These calculated values have been blurred a little, so none is exact.

Property: valence band offset of CuAlO2 with respect to TaRuSb; system: R-3m CuAlO2(01-12) on F-43m TaRuSb(110); approximate r²SCAN+rVV10 with HSE06 band edges value: about -1.5 eV.
Applied to Fm-3m Li3Sb(111) on P41212 TeO2(100), approximate r²SCAN+rVV10 with HSE06 band edges gives the valence band offset of Li3Sb with respect to TeO2 as about 3.6 eV.
At the approximate r²SCAN+rVV10 with HSE06 band edges level, the valence band offset of MgTe2O5 with respect to SrO2 for the MgTe2O5 (001)/SrO2 (001) interface is about 1.0 eV.
Our approximate r²SCAN+rVV10 with HSE06 band edges estimate of the valence band offset of As2Se3 with respect to BeS for the As2Se3 (010)/BeS (110) interface is about 1.6 eV.
Approximate r²SCAN+rVV10 with HSE06 band edges predicts the valence band offset of InSe with respect to ScVO4 for R3m InSe(0001) on I41/amd ScVO4(100) to be 3.6 eV.
The approximate r²SCAN+rVV10 with HSE06 band edges number for the valence band offset of Ag3PO4 with respect to Pb2ZrTiO6 of the Ag3PO4 (100)/Pb2ZrTiO6 (110) [perovskite (100)] interface is -0.1 eV.
For the valence band offset of BaGeF6 with respect to Zr3GeO8 of the BaGeF6 (10-10)/Zr3GeO8 (001) interface, approximate r²SCAN+rVV10 with HSE06 band edges yields about -2.7 eV.
The valence band offset of Dy2O3 with respect to GaSb obtained with approximate r²SCAN+rVV10 with HSE06 band edges for the Dy2O3 (110)/GaSb (110) interface (remark: 4f levels left out) is about -2.8 eV.
